crystal  symmetry  system  functional  ionization potential [eV]
ZnF2  P42/mnm  (301) surface, from the bulk band edges  ML-r²SCAN  8.92
LiCsBrCl(110) surface  #63  from the bulk band edges  ML-r2SCAN+rVV10  6.27
GdLi<sub>3</sub>S<sub>3</sub>(10-11) surface  #162  from the bulk band edges  ML-r²SCAN  5.29
U<sub>2</sub>Cs<sub>2</sub>Se<sub>7</sub>(010) surface  #12  from the bulk band edges  ML-HSE  4.71
Ga<sub>4</sub>Ba<sub>3</sub>O<sub>9</sub>(001) surface  #2  from the bulk band edges  ML-r²SCAN  5.58
Cs<sub>8</sub>OI<sub>3</sub>Br<sub>3</sub>(0001) surface  #166  from the bulk band edges  ML-HSE  4.24
Sn<sub>5</sub>S<sub>9</sub>O<sub>6</sub>(100) surface  #11  from the bulk band edges  ML-HSE  5.75
CuF2  Pbcn  (001) surface, from the bulk band edges  ML-r²SCAN  7.29